Surrogate-model predictions

At the ML-estimated HSE06 level, Ag on Si's site next to In on Si's site in diamond cubic Si (Fd-3m) shows a complex binding energy (energy cost of separating the pair) for neutral pair from neutral constituents of 1.4 eV.
According to ML-predicted HSE06, the vacancy-C pair (VSi–CO) in α-quartz SiO2 has a complex binding energy (energy cost of separating the pair) for C(O)^0 + Vac(Si)^2- -> (C(O)–Vac(Si))^2- of 5.29 eV.
At the ML-predicted HSE06 level, the O-Co pair (O(i)–Co(i)) in monoclinic HfO2 (P21/c) shows a complex binding energy (energy cost of separating the pair) for Co(i)^2+ + O(i)^2- -> (Co(i)–O(i))^0 of 1.47 eV.
At the ML-predicted HSE06 level, the Sb-Mg pair (SbC–MgSi) in 4H-SiC shows a complex binding energy (energy cost of separating the pair) for Mg(Si)^- + Sb(C)^+ -> (Mg(Si)–Sb(C))^0 of 1.66 eV.
At the ML-estimated HSE06 level, the Ca-Ag pair (CaZr–AgZr) in baddeleyite (ZrO2) shows a complex binding energy (energy cost of separating the pair) for Fermi level in the middle of the gap of -0.86 eV.
According to ML-estimated HSE06, the Ni-Ti pair (Ni(i)–Ti(Al)) in w-AlN has a complex binding energy (energy cost of separating the pair) for Ti(Al)^- + Ni(i)^0 -> (Ti(Al)–Ni(i))^- of 0.68 eV.
At the estimated HSE06 level, the Fe-Cu pair (Fe(i)–Cu(i)) in h-BN (P63/mmc) shows a complex binding energy (energy cost of separating the pair) for Cu(i)^0 + Fe(i)^0 -> (Cu(i)–Fe(i))^0 of 1.81 eV.
At the surrogate HSE06 level, the O-As pair (O(i)–As(Si)) in beta-Si3N4 shows a complex binding energy (energy cost of separating the pair) for Fermi level at the valence band maximum of -0.15 eV.
According to ML-HSE06, the Sr-Al pair (SrIn–AlIn) in cubic In2O3 has a complex binding energy (energy cost of separating the pair) for neutral pair from neutral constituents of 0.59 eV.
At the ML-predicted HSE06 level, the H-Ta pair (H(i)–Ta(Be)) in wurtzite BeO shows a complex binding energy (energy cost of separating the pair) for neutral pair from neutral constituents of 4.7 eV.
At the ML-predicted HSE06 level, the Be-Ta pair (Be(i)–Ta(Hf)) in monoclinic ordered Hf0.5Zr0.5O2 (Pc) (ordered alloy) shows a complex binding energy (energy cost of separating the pair) for Ta(Hf)^+ + Be(i)^2+ -> (Ta(Hf)–Be(i))^3+ of -0.09 eV.
At the ML-predicted HSE06 level, the S-La pair (SO–LaZn) in monoclinic InGaZnO4 (P2/m) (ordered alloy) shows a complex binding energy (energy cost of separating the pair) for Fermi level in the middle of the gap of 0.02 eV.
According to surrogate HSE06, the K-As pair (KGe–AsGe) in rutile GeO2 has a complex binding energy (energy cost of separating the pair) for As(Ge)^+ + K(Ge)^2- -> (As(Ge)–K(Ge))^- of 1.29 eV.
According to ML-predicted HSE06, the C-Zr pair (C(i)–Zr(Al)) in α-Al2O3 (R-3c) has a complex binding energy (energy cost of separating the pair) for neutral pair from neutral constituents of 2.73 eV.
According to ML-estimated HSE06, As on W's site next to Br on Se's site in 2H-WSe2 (P63/mmc) has a complex binding energy (energy cost of separating the pair) for Fermi level at the valence band maximum of 0.19 eV.
According to ML-HSE06, the Te-Al pair (TeO–AlSn) in rutile SnO2 (P42/mnm) has a complex binding energy (energy cost of separating the pair) for Al(Sn)^- + Te(O)^0 -> (Al(Sn)–Te(O))^- of 0.62 eV.
According to ML-estimated HSE06, the Mo-In pair (MoZn–InZn) in B4 ZnO has a complex binding energy (energy cost of separating the pair) for In(Zn)^+ + Mo(Zn)^3+ -> (In(Zn)–Mo(Zn))^4+ of -1.38 eV.
At the ML-HSE06 level, Cd on In's site next to Na on In's site in zinc-blende InP (F-43m) shows a complex binding energy (energy cost of separating the pair) for Cd(In)^- + Na(In)^2- -> (Cd(In)–Na(In))^3- of -0.59 eV.
According to ML-HSE06, the vacancy-Y pair (VGa–YGa) in wurtzite GaN has a complex binding energy (energy cost of separating the pair) for Y(Ga)^0 + Vac(Ga)^+ -> (Y(Ga)–Vac(Ga))^+ of 0.46 eV.
At the ML-estimated HSE06 level, interstitial Co next to interstitial F in zinc-blende SiGe (F-43m) (an ordered alloy) shows a complex binding energy (energy cost of separating the pair) for Co(i)^+ + F(i)^- -> (Co(i)–F(i))^0 of 0.62 eV.
At the ML-HSE06 level, the C-Sb pair (C(i)–Sb(Ge)) in diamond-cubic Ge (Fd-3m) shows a complex binding energy (energy cost of separating the pair) for Sb(Ge)^+ + C(i)^- + e⁻ -> (Sb(Ge)–C(i))^- of 0.55 eV.